Note: every value here is a machine-learned estimate of the named method's result; none was calculated or measured. Some random noise has been added.

In this work, the neutral complex binding energy for a pair of adjacent defects in rutile SnO2 comprising H at an interstitial site and an extra Ta atom between lattice sites at the ML-HSE06 level is -0.3 eV.
The ML-HSE06 binding energy (energy released when two neutral defects form a neutral pair) for the nearest-neighbour pair of one Re atom in place of a host Ca atom and substitutional C on the F site in CaF2 (Fm-3m) is 7.7 eV.
ML-HSE06 puts the neutral-pair binding energy (positive when the pair is more stable than its separate neutral parts) for an extra Mn atom on the monolayer and Sr occupying one Te site on neighbouring sites in monolayer MoTe2 at 1.31 eV.
Estimated neutral-pair binding energy (positive when the pair is more stable than its separate neutral parts) for the nearest-neighbour configuration of a single S atom replacing O and a single Te atom replacing O in cuprite Cu2O (ML-HSE06): -0.4 eV.
